Estimates from a network trained on simulations for real and hypothetical materials

## Y2Zr9Ga7Ni4N7 (Cmcm)
ML-r²SCAN results
bulk modulus B<sub>0</sub>: 166 GPa